{"compound": "amorphous Si74Al19Zr7 oxide", "method": "ML-r²SCAN with HSE06's shift", "remark": "a learned potential made the glass; this method failed a lab check", "predicted Tauc gap [eV]": 6.0}
{"compound": "a-Hf0.4Ta0.33Al0.27O2.03", "method": "ML-r²SCAN with HSE06's shift", "remark": "a learned potential made the glass; this method failed a lab check", "predicted Tauc gap [eV]": 5.0}
{"compound": "amorphous Pd60La40 oxide", "method": "ML-r²SCAN with HSE06's shift", "remark": "a learned potential made the glass; this method failed a lab check", "predicted Tauc gap [eV]": 3.4}
{"compound": "a-Ge0.37Se0.35Te0.28", "method": "ML-r²SCAN with HSE06's shift", "remark": "a learned potential made the glass; this method failed a lab check", "predicted Tauc gap [eV]": 0.8}